Estimated by a model fitted to DFT

Q: What does ML-predicted HSE06 give for Ag on Si's site next to Ge on Si's site in diamond cubic Si?
A: The binding energy for E_F pinned at the valence band's top is 0.14 eV.

Task: estimate the ML-estimated HSE06 result for a nearest-neighbor pair of a K_i interstitial and interstitial C in monoclinic HfO2 (P21/c).
Answer: binding energy (positive if they attract) (C_i(-2) + K_i(+1) → C_i–K_i(-1)) 1.01 eV

Task: estimate the ML-predicted HSE06 result for the 1NN complex of In on the Si sublattice with interstitial Cu in 4H-SiC.
Answer: binding energy (positive if they attract) (Fermi level at the conduction band's bottom) -0.18 eV

Task: estimate the ML-predicted HSE06 result for the V_O defect next to the I_O substitutional defect in monoclinic ZrO2 (P21/c).
Answer: binding energy (positive if they attract) (I_O(+3) + v_O(+2) → I_O–v_O(+5)) 0.1 eV

Task: estimate the ML-predicted HSE06 result for the Ta_Hf-Ti_Zr complex in HfZrO4 (Pc) (an ordered alloy).
Answer: binding energy (positive if they attract) (Ta_Hf(0) + Ti_Zr(-1) → Ta_Hf–Ti_Zr(-1)) 0.17 eV

Task: estimate the ML-HSE06 result for Ga at an interstitial site with one C atom in an interstitial position as its nearest neighbour in wurtzite GaN.
Answer: binding energy in the neutral charge state 2.78 eV

Q: What does estimated HSE06 give for B on Ga's site next to Mg on Ga's site in β-Ga2O3?
A: The binding energy in the neutral charge state is 0.54 eV.

Q: What does estimated HSE06 give for In occupying one Al site as a nearest neighbour of a single Fe atom replacing Al in θ-Al2O3?
A: The complex binding energy for total charge +2 is 0.01 eV.